ML estimates for known or invented materials (not first-principles results).

hafnium tetrabromide in #13
functional: ML-r2SCAN+rVV10
zone-center wavenumber ν_LO of the highest longitudinal mode: 252 1/cm

Ba4ZnRe2O12 in R-3m
functional: ML-r2SCAN+U
zone-center wavenumber ν_LO of the highest longitudinal mode: 845 1/cm

Na2CrO4 in P321
functional: ML-r2SCAN
zone-center wavenumber ν_LO of the highest longitudinal mode: 1000 1/cm

zinc manganese oxide ZnMn3O7 in #148
functional: ML-r2SCAN+U
zone-center wavenumber ν_LO of the highest longitudinal mode: 713 1/cm

strontium gallium tin hydride SrGaSnH in #156
functional: ML-r2SCAN
zone-center wavenumber ν_LO of the highest longitudinal mode: 1243 1/cm

C16H15ClN4O2 in #3
functional: ML-r2SCAN
zone-center wavenumber ν_LO of the highest longitudinal mode: 3412 1/cm

STO in #2
functional: ML-r2SCAN+U
zone-center wavenumber ν_LO of the highest longitudinal mode: 904 1/cm

NbCu3S2Se2 in #11
functional: ML-r2SCAN+rVV10
zone-center wavenumber ν_LO of the highest longitudinal mode: 434 1/cm

SrBVO5 in P3121
functional: ML-r2SCAN
zone-center wavenumber ν_LO of the highest longitudinal mode: 1160 1/cm

NaK2AsO4 in #36
functional: ML-r2SCAN
zone-center wavenumber ν_LO of the highest longitudinal mode: 867 1/cm

LuSF in #129
functional: ML-r2SCAN
zone-center wavenumber ν_LO of the highest longitudinal mode: 437 1/cm

magnesium rhodium fluoride MgRh2F8 in #14
functional: ML-r2SCAN
zone-center wavenumber ν_LO of the highest longitudinal mode: 660 1/cm

Be2PdSe2S in P21/c
functional: ML-r2SCAN
zone-center wavenumber ν_LO of the highest longitudinal mode: 592 1/cm

cesium lead gallium fluoride CsPbGaF6 in #149
functional: ML-r2SCAN
zone-center wavenumber ν_LO of the highest longitudinal mode: 508 1/cm

Ba10Hf16Pd8SO45 in I4/m
functional: ML-r2SCAN
zone-center wavenumber ν_LO of the highest longitudinal mode: 766 1/cm

PO2 in #62
functional: ML-r2SCAN+rVV10
zone-center wavenumber ν_LO of the highest longitudinal mode: 1349 1/cm

cesium zirconate in #62
functional: ML-r2SCAN
zone-center wavenumber ν_LO of the highest longitudinal mode: 741 1/cm

Mg3IO6 in #148
functional: ML-r2SCAN
zone-center wavenumber ν_LO of the highest longitudinal mode: 758 1/cm

ordered In0.2Al0.8P in #44
functional: ML-r2SCAN
zone-center wavenumber ν_LO of the highest longitudinal mode: 488 1/cm

Fe11O15N in #1
functional: ML-r2SCAN
zone-center wavenumber ν_LO of the highest longitudinal mode: 782 1/cm

Sc2CrO5 in Cm
functional: ML-r2SCAN+U
zone-center wavenumber ν_LO of the highest longitudinal mode: 817 1/cm

CsYSe2 in R-3m
functional: ML-r2SCAN+rVV10
zone-center wavenumber ν_LO of the highest longitudinal mode: 224 1/cm

VTa3As2O15 in #15
functional: ML-r2SCAN
zone-center wavenumber ν_LO of the highest longitudinal mode: 1059 1/cm

BaIn2Te4 in P4/nbm
functional: ML-r2SCAN+rVV10
zone-center wavenumber ν_LO of the highest longitudinal mode: 195 1/cm